{"formula": "monoclinic gallium sesquisulfide", "sg": "Cc, monoclinic", "case": "substitutional As impurity at the S site (AsS)", "xc": "ML-HSE", "remark": "further charges may be stable", "transition level above valence band (0/-1) [eV]": 0.95}
{"formula": "AgCd2InSe4", "sg": "I-42m", "case": "I on Se's site", "xc": "ML-DD-RSH-CAM", "remark": "further charges may be stable", "transition level above valence band (0/-1) [eV]": 2.10}